These calculated values have been blurred a little, so none is exact

formula; symmetry; case; functional; remark; result
SiC; -; F_i in the +1 charge state, 4H; approximate r2SCAN; -; hopping barrier for long-range diffusion (within the (0 0 1) plane) 1.34 eV
BN; P63/mmc; P_N–V_N pair in the +1 charge state, hexagonal; approximate r2SCAN; -; migration barrier (within the (0 0 1) plane) 5.33 eV
LiTaO3; -; interstitial Be atoms in charge state +2, rhombohedral; approximate HSE06; -; hopping barrier for long-range diffusion (within the (0 0 1) plane) 0.41 eV
In2O3; Ia-3; Fe(In) diffusing via V(In) carrying total charge -3, bixbyite, unpaired electrons: 5; approximate r2SCAN; -; energy barrier for diffusion (excluding formation) (in all three dimensions) 1.45 eV
Ge; -; +1 state of the Na interstitial, diamond-cubic; approximate r2SCAN; -; rate-limiting migration barrier (in all three dimensions) 0.34 eV
monoclinic ZrO2; -; Ge_int in charge state 0; approximate r2SCAN; -; migration barrier (within the (1 0 0) plane) 2.64 eV
BAs; -; Ta in interstitial configuration with charge +1, zinc-blende; approximate r2SCAN; -; kinetic barrier to long-range diffusion (in all three dimensions) 3.05 eV
ZrSiO4; I41/amd; Fe_int(0), zircon-type, unpaired electrons: 2; approximate HSE06; -; energy barrier for diffusion (excluding formation) (along [0 0 1]) 0.44 eV
GaP; F-43m; vanadium migration by the interstitial mechanism, zinc-blende, charge 0, unpaired electrons: 5; approximate r²SCAN; -; 3D migration barrier 0.84 eV
rutile SnO2; -; P(i) carrying total charge +5; approximate r2SCAN; r2SCAN's barrier changed by +0.60 eV from the smaller supercell to the larger, so it may not be converged in the cell's size; energy barrier for diffusion (excluding formation) (along [0 0 1]) 1.47 eV
fluorite CaF2; -; interstitial Sb atoms in the -1 charge state; approximate r2SCAN; The lowest form's or the saddle's largest moves, in the smaller cell and then in HSE06, add up to over 0.8 Å, so HSE06's value is less sure; migration barrier (in all three dimensions) 0.03 eV